ML-r²SCAN with HSE06 band edges gives Li on Ca's site in Ca6LaN5 (P63/mcm) (in the growth that favours it most) (remark: further charges may be stable) a formation energy with the Fermi level at midgap of 1.22 eV.

ML-r²SCAN with HSE06 band edges gives O-site Cl in triclinic ordered Ga1.75Al0.25O3 (P-1, triclinic) (at the chemical potential limit most favorable to the defect) (remark: further charges may be stable) a formation energy with the Fermi level at midgap of 0.64 eV.

ML-r²SCAN with HSE06 band edges gives Ta-site W in orthorhombic BiTaO4 (at the chemical potential limit most favorable to the defect) (remark: further charges may be stable) a formation energy with the Fermi level at midgap of -0.37 eV.

ML-r²SCAN+rVV10 with HSE06 band edges predicts that Te-site Ca in trigonal Ge1 In1 Te3 (P-31m, trigonal) (at the chemical potential limit most favorable to the defect) (remark: further charges may be stable) has a formation energy with the Fermi level at midgap of 2.02 eV.

ML-r²SCAN+rVV10 with HSE06 band edges predicts that Lu-site Zr in rhombohedral Lu1 Te2 Tl1 (R-3m, rhombohedral) (at the chemical potential limit most favorable to the defect) (remark: further charges may be stable) has a formation energy with the Fermi level at midgap of 0.46 eV.

ML-r²SCAN+rVV10 with HSE06 band edges predicts that Cl on Se's site in Ba2SeS (R-3m) (in the growth that favours it most) (remark: further charges may be stable) has a formation energy with the Fermi level at midgap of -1.28 eV.

ML-r²SCAN with HSE06 band edges predicts that Si on Al's site in YAl3(BO3)4 (R32) (in the growth that favours it most) (remark: further charges may be stable) has a formation energy with the Fermi level at midgap of 0.55 eV.

ML-r²SCAN with HSE06 band edges predicts that interstitial Ga in Na3InGa2Se6 (I41/a) (in the growth that favours it most) (remark: further charges may be stable) has a formation energy with the Fermi level at midgap of 1.36 eV.

an ML model of the study of a defect (r²SCAN, against HSE06's band edges) predicts that Ag on Mg's site in Mg3V2O8 (Cmce) (remark: further charges may be stable) has an energy of formation of the defect with the Fermi energy at the gap centre, in the growth limit that favours it of 1.38 eV.

ML-r²SCAN with HSE06 band edges gives Cs-site Sc in cubic ordered Cs0.5K0.5OH (I-43m, cubic) (at the chemical potential limit most favorable to the defect) (remark: further charges may be stable) a formation energy with the Fermi level at midgap of 2.00 eV.

ML-r²SCAN+rVV10 with HSE06 band edges gives Sr on the Cu site in orthorhombic Cu2 Se2 Sr1 (Fddd, orthorhombic) (at the chemical potential limit most favorable to the defect) (remark: further charges may be stable) a formation energy with the Fermi level at midgap of 3.04 eV.

ML-r²SCAN with HSE06 band edges predicts that interstitial Br in LaTa3O9 (Pnma) (in the growth that favours it most) (remark: further charges may be stable) has a formation energy with the Fermi level at midgap of 4.50 eV.

ML-r²SCAN with HSE06 band edges gives O-site N in lithiowodginite (LiTa3O8) (at the chemical potential limit most favorable to the defect) (remark: further charges may be stable) a formation energy with the Fermi level at midgap of 1.90 eV.

ML-r²SCAN with HSE06 band edges predicts that O-site F in cubic Ga5 O12 Sc3 (Ia-3d, cubic) (at the chemical potential limit most favorable to the defect) (remark: further charges may be stable) has a formation energy with the Fermi level at midgap of -0.06 eV.

an ML model of the study of a defect (r²SCAN+rVV10, against HSE06's band edges) gives the H interstitial in tetragonal Ag1 Cu1 Ga1 In1 Te4 (I-4, tetragonal) (remark: further charges may be stable) an energy of formation of the defect with the Fermi energy at the gap centre, in the growth limit that favours it of 1.88 eV.

an ML model of the study of a defect (r²SCAN, against HSE06's band edges, with one trapped carrier's self-interaction removed) predicts that a Ca vacancy in hexagonal Ca6 N5 Ni1 (P63/mcm, hexagonal) (remark: further charges may be stable) has an energy of formation of the defect with the Fermi energy at the gap centre, in the growth limit that favours it of 3.03 eV.

ML-r²SCAN with HSE06 band edges gives Sb-site Si in trigonal Cs1 O8 P2 Sb1 (P-3, trigonal) (at the chemical potential limit most favorable to the defect) (remark: further charges may be stable) a formation energy with the Fermi level at midgap of 0.82 eV.

ML-r²SCAN with HSE06 band edges predicts that F on O's site in MgMoO4·H2O (P-1) (in the growth that favours it most) (remark: further charges may be stable) has a formation energy with the Fermi level at midgap of 0.83 eV.

ML-r²SCAN with HSE06 band edges predicts that a native Zn interstitial in triclinic Be1 Cd1 Se5 Te5 Zn8 (P1, triclinic) (at the chemical potential limit most favorable to the defect) (remark: further charges may be stable) has a formation energy with the Fermi level at midgap of 2.30 eV.

ML-r²SCAN+rVV10 with HSE06 band edges gives the Li interstitial in tetragonal Ag1 In5 Se8 (P-42m, tetragonal) (at the chemical potential limit most favorable to the defect) (remark: further charges may be stable) a formation energy with the Fermi level at midgap of -0.14 eV.

ML-r²SCAN with HSE06 band edges gives S-site N in tetragonal Nd10 S19 (P42/n, tetragonal) (at the chemical potential limit most favorable to the defect) (remark: further charges may be stable) a formation energy with the Fermi level at midgap of 3.01 eV.

ML-r²SCAN with HSE06 band edges gives the H interstitial in monoclinic Bi1 Ru1 S1 (P21/c, monoclinic) (at the chemical potential limit most favorable to the defect) (remark: further charges may be stable) a formation energy with the Fermi level at midgap of 1.29 eV.

ML-r²SCAN with HSE06 band edges gives O-site N in monoclinic Na1 O7 P2 Sc1 (P21/c, monoclinic) (at the chemical potential limit most favorable to the defect) (remark: further charges may be stable) a formation energy with the Fermi level at midgap of 1.36 eV.

an ML model of the study of a defect (r²SCAN, against HSE06's band edges) predicts that the H interstitial in thortveitite-type In2Si2O7 (remark: further charges may be stable) has an energy of formation of the defect with the Fermi energy at the gap centre, in the growth limit that favours it of 0.15 eV.